Predictions of a model fitted to DFT (not simulated directly).

formula & space group & system & theory & remark & result \\
\hline
GaScO3 & R3c & - & ML-G0W0 with spin-orbit coupling & - & predicted Eg 6.32 eV \\
film of Ba2ZnN2 (110) on t-HfO2 (001) & - & - & ML-r²SCAN+rVV10 with HSE06 band edges & - & valence-band edge of Ba2ZnN2 above that of HfO2 3.55 eV \\
HfRu (110)/Mg (0001) junction & - & - & ML-r²SCAN+rVV10 & this method failed a lab check & work of separation 2.64 J/m2 \\
Ir & Fm-3m & dilute Cu solute & ML-r²SCAN & - & ΔH_sol (elemental solute reference) 0.48 eV \\
FeTiSnO6 & P2 & Ti and Fe on each other's sites, charge: 0 & ML-r²SCAN+U+rVV10 & - & energy required to interchange two atoms on nearby lattice sites -0.21 eV \\
amorphous Bi50La36Ti14 oxide & - & - & ML-r²SCAN with HSE06's shift & a learned potential made the glass; this method failed a lab check & predicted Tauc band gap 3.40 eV \\
amorphous Sb90Y10 oxynitride with 23% N & - & - & an ML model of a learned potential & - & mass density 5.13 g cm⁻³ \\
NbO6Sr3 & P2_1/c & neutral point defect V_Sr, Sr-rich conditions & ML-r²SCAN & - & E_f 7.55 eV \\